compound & method & remark & interface separation energy [J m-2] \\
\hline
Fddd TiSi2(001) on I-42d ZnGeAs2(110) & ML-r2SCAN+rVV10 & this method failed a lab check & 1.6 \\
Cmce Ba5Sb4(100) on R-3m NaRhO2(10-14) & ML-r2SCAN+rVV10 & this method failed a lab check & 1.1 \\
Y5Si3(0001)/BaO2(001) & ML-r2SCAN+rVV10 & this method failed a lab check & 5.5 \\
ErMg(100)/MoSi2(001) & ML-r2SCAN+rVV10 & this method failed a lab check & 3.7 \\